Note: every value here is a machine-learned estimate of the named method's result; none was calculated or measured. Some random noise has been added.

In the case of a defect pair of a Ga substitutional and an Ag substitutional in diamond-cubic germanium (Fd-3m, cubic), the binding energy (isolated defects minus complex) for neutral pair from neutral constituents from surrogate HSE is about 0.5 eV.
Note on Cu at an interstitial site at the interface of SiGe (001) with an overlayer of ErSi (CrB type) (remark: an idealized interface): interfacial dopant segregation energy with surrogate r²SCAN is -1.86 eV.
According to surrogate r²SCAN+rVV10, the interfacial work of separation for PtCoO2 (11-20) coated with Tl (0001), with S impurities at 9.2e14 cm⁻² at the boundary (remark: this method has passed no lab check, and failed one on pairs that react) equals 0.84 J m⁻².
In the surrogate HSE description of H on O's site next to interstitial Nb in ZrSiO4 (I41/amd), the binding energy (positive if they attract) (between neutral defects) is 2.03 eV.
Within surrogate HSE, the binding energy Eb for neutral pair from neutral constituents (isolated defects minus complex) for a pair made of an interstitial Fe atom and an interstitial N atom (Feᵢ–Nᵢ) in Si comes to 1.6 eV.
Density functional theory with surrogate r²SCAN puts the interfacial segregation energy for the NbPt2/Si (110) heterointerface hosting Ga at a site normally held by Si (remark: an idealized interface) at about -0.7 eV.
Within surrogate r²SCAN, the best-site segregation energy for the Sc_i defect in the interfacial region of MoIr/SiGe (001) (remark: an idealized interface) comes to -3.2 eV.
We report the surrogate HSE E_b for neutral pair from neutral constituents (isolated defects minus complex) for the Si_{B}–Se_{N} center in h-BN as about 2.41 eV.
If surrogate r²SCAN+rVV10 is used for a layer of TiN (001) on a substrate of Zr-terminated ZrB2 (0001) with B at an areal density of 12.5 nm^-2 sandwiched between them (remark: this method has passed no lab check, and failed one on pairs that react), the resulting work of separation (relaxed separated slabs minus the joined interface, per unit area, with the impurity on its preferred side) is about 3.50 J m⁻².
For a system consisting of S on O's site next to interstitial H in wurtzite BeO (P63mc), the surrogate HSE pair binding energy for neutral pair from neutral constituents (energy released on pairing) is -0.2 eV.
In the case of La (111) on Hf-terminated HfB2 (0001) with 1.3e15 C atoms per square centimetre trapped beneath the film (remark: not checked against measurements), the film-substrate work of separation (including relaxation, with the impurity remaining on the surface where it is more stable) from surrogate r²SCAN is 3.65 J m⁻².
As for Ru (0001) on rock salt-structured TaN (001) with 4.2 atoms of H per square nanometre between them (remark: not checked against measurements), the relaxed work of separation (impurity left on the energetically preferred surface) with surrogate r²SCAN comes out at about 2.85 J m⁻².
The predicted minimum segregation energy (interface minus semiconductor interior, at the most favourable site) for Pt at an interstitial site at the boundary between Si (001) and a film of Mo3Ga (remark: an idealized interface), using surrogate r²SCAN, is -2.3 eV.
Method: surrogate HSE; property: binding energy E$_b$ (> 0 is attractive) for neutral pair from neutral constituents; structure: the complex formed by a vanadium dopant on a Ge site and an interstitial vanadium atom in zinc-blende SiGe (ordered alloy); value: 2.20 eV.
The complex binding energy (positive = bound) for neutral pair from neutral constituents that surrogate HSE assigns to the copper–gold complex (Cu(Si)–Au(Si)) in zincblende GeSi (F-43m, an ordered alloy) is 0.7 eV.
Surrogate HSE binding energy Eb (> 0 is attractive) for neutral pair from neutral constituents for Pd on Si's site next to interstitial W in zinc-blende SiGe (F-43m, an ordered alloy): 2.04 eV.
The interfacial dopant segregation energy that surrogate r²SCAN assigns to C on a host lattice site at an interface site in the Rh2Si/Si (110) stack (remark: an idealized interface) is about -0.5 eV.
